Machine-learning estimates, not calculations

ML-estimated HSE06 hybrid DFT run on ZrSiO4 (I41/amd), Be on Zr's site next to Cd on Zr's site (remark: shallow levels aren't counted) finished: (3-/4-) thermodynamic transition level below the conduction band edge = 4.22 eV
ML-predicted HSE06 hybrid DFT run on hafnium oxide (Pca2_1, No. 29), tungsten-for-hafnium substitution paired with an yttrium-for-hafnium substitution (W_{Hf}–Y_{Hf}) (remark: shallow levels aren't counted) finished: (-/2-) thermodynamic transition level below the conduction band edge = 1.11 eV
ML-predicted HSE06 hybrid DFT run on 4H-silicon carbide, germanium-for-carbon substitution paired with a platinum-for-carbon substitution (Ge_{C}–Pt_{C}) (remark: shallow levels aren't counted) finished: (-/2-) thermodynamic transition level below the conduction band edge = 0.15 eV
ML-HSE06 hybrid DFT run on boron nitride (F-43m, No. 216), barium-for-boron substitution paired with a magnesium-for-boron substitution (Ba_{B}–Mg_{B}) (remark: shallow levels aren't counted) finished: (+/0) thermodynamic transition level below the conduction band edge = 5.24 eV
estimated HSE06 hybrid DFT run on aluminum nitride, germanium-for-aluminum substitution paired with a manganese-for-aluminum substitution (Ge_{Al}–Mn_{Al}) (remark: shallow levels aren't counted) finished: (3+/2+) thermodynamic transition level below the conduction band edge = 5.52 eV
surrogate HSE06 hybrid DFT run on α-beryllium oxide, selenium-for-oxygen substitution paired with fluorine in an interstitial position (Se_{O}–F_{i}) (remark: shallow levels aren't counted) finished: (3+/2+) thermodynamic transition level below the conduction band edge = 9.52 eV
surrogate HSE06 hybrid DFT run on cassiterite (tin dioxide), carbon-for-tin substitution paired with a lutetium-for-tin substitution (C_{Sn}–Lu_{Sn}) (remark: shallow levels aren't counted) finished: (0/-) thermodynamic transition level below the conduction band edge = 1.52 eV
ML-estimated HSE06 hybrid DFT run on cubic diamond (carbon), nitrogen at a substitutional site paired with platinum at a substitutional site (N_{C}–Pt_{C}) (remark: shallow levels aren't counted) finished: (+/0) thermodynamic transition level below the conduction band edge = 3.48 eV
ML-estimated HSE06 hybrid DFT run on wurtzite ZnO (P63mc), As on O's site next to Na on Zn's site (remark: shallow levels aren't counted) finished: (0/-) thermodynamic transition level below the conduction band edge = 0.89 eV
surrogate HSE06 hybrid DFT run on 2H-tungsten disulfide, lithium-for-tungsten substitution paired with an oxygen-for-sulfur substitution (Li_{W}–O_{S}) (remark: shallow levels aren't counted) finished: (2-/3-) thermodynamic transition level below the conduction band edge = 0.4 eV
surrogate HSE06 hybrid DFT run on gallium nitride, fluorine-for-nitrogen substitution paired with cobalt in an interstitial position (F_{N}–Co_{i}) (remark: shallow levels aren't counted) finished: (4+/3+) thermodynamic transition level below the conduction band edge = 2.64 eV
ML-predicted HSE06 hybrid DFT run on diamond cubic Si (Fd-3m), Pd on Si's site next to interstitial Cl (remark: shallow levels aren't counted) finished: (+/0) thermodynamic transition level below the conduction band edge = 0.56 eV
ML-predicted HSE06 hybrid DFT run on Si2N2O (Cmc21), B on Si's site next to La on Si's site (remark: shallow levels aren't counted) finished: (0/-) thermodynamic transition level below the conduction band edge = 4.96 eV
estimated HSE06 hybrid DFT run on α-quartz SiO2 (P3221), Sr on Si's site next to interstitial Cu (remark: shallow levels aren't counted) finished: (0/-) thermodynamic transition level below the conduction band edge = 4.86 eV
ML-predicted HSE06 hybrid DFT run on hexagonal La2O3 (P-3m1), Y on La's site next to interstitial Cu (remark: shallow levels aren't counted) finished: (+/-) thermodynamic transition level below the conduction band edge = 0.78 eV
ML-estimated HSE06 hybrid DFT run on α-alumina, iron-for-aluminum substitution paired with hydrogen in an interstitial position (Fe_{Al}–H_{i}) (remark: shallow levels aren't counted) finished: (+/0) thermodynamic transition level below the conduction band edge = 4.89 eV
ML-HSE06 hybrid DFT run on calcium fluoride (Fm-3m, No. 225), selenium-for-fluorine substitution paired with the calcium vacancy (Se_{F}–V_{Ca}) (remark: shallow levels aren't counted) finished: (+/0) thermodynamic transition level below the conduction band edge = 6.7 eV
surrogate HSE06 hybrid DFT run on rutile TiO2 (P42/mnm), Zr on Ti's site next to a vacancy of O (remark: shallow levels aren't counted) finished: (+/0) thermodynamic transition level below the conduction band edge = 0.19 eV
estimated HSE06 hybrid DFT run on β-silicon nitride, barium-for-silicon substitution paired with a silicon antisite on the nitrogen site (Ba_{Si}–Si_{N}) (remark: shallow levels aren't counted) finished: (+/0) thermodynamic transition level below the conduction band edge = 3.33 eV
ML-estimated HSE06 hybrid DFT run on gallium phosphide, fluorine-for-phosphorus substitution paired with a tungsten-for-gallium substitution (F_{P}–W_{Ga}) (remark: shallow levels aren't counted) finished: (+/0) thermodynamic transition level below the conduction band edge = 0.97 eV
estimated HSE06 hybrid DFT run on cubic boron arsenide (F-43m, No. 216), lanthanum-for-boron substitution paired with a titanium-for-boron substitution (La_{B}–Ti_{B}) (remark: shallow levels aren't counted) finished: (+/0) thermodynamic transition level below the conduction band edge = 0.71 eV
ML-estimated HSE06 hybrid DFT run on tetragonal SrTiO3 (I4/mcm), interstitial C next to interstitial Fe (remark: shallow levels aren't counted) finished: (6+/5+) thermodynamic transition level below the conduction band edge = 1.79 eV
ML-predicted HSE06 hybrid DFT run on β-gallium oxide, nitrogen-for-oxygen substitution paired with manganese in an interstitial position (N_{O}–Mn_{i}) (remark: shallow levels aren't counted) finished: (2+/+) thermodynamic transition level below the conduction band edge = 2.04 eV
surrogate HSE06 hybrid DFT run on rhombohedral LaAlO3 (R-3c), Sc on Al's site next to interstitial C (remark: shallow levels aren't counted) finished: (+/0) thermodynamic transition level below the conduction band edge = 2.39 eV
surrogate HSE06 hybrid DFT run on magnesium oxide, gallium-for-magnesium substitution paired with a nickel-for-magnesium substitution (Ga_{Mg}–Ni_{Mg}) (remark: shallow levels aren't counted) finished: (-/2-) thermodynamic transition level below the conduction band edge = 0.49 eV